Estimates, from a fitted model

# ML-estimated bulk modulus B [GPa]
NbBi2PO8 80
Ca6Na2Cr2N8O 88
Yb2Sn1.9Mn0.1O7 [Fd-3m] 194
N4O12PrRb 28.9
Mo0.3Nb0.7 199
MgO6 23.6
Ho2Al4O9 [Pbam] 186
ErRe3O12 40.0
CaSn2Tl2 39.9
Sn0.85Ge0.15O2 215
Ag2Mo3C 201
La0.05Nd0.95Ga2 70
Hf0.8Zr0.2Ru 205
Ge2PdO6 206
As2Cs3NaO7 30.7
Cr3Ru7 [Im-3m] 260